Formula  Theory  Remark  Static dielectric constant
amorphous Si77B23 oxide  ML-r2SCAN  a learned potential made the glass  3.66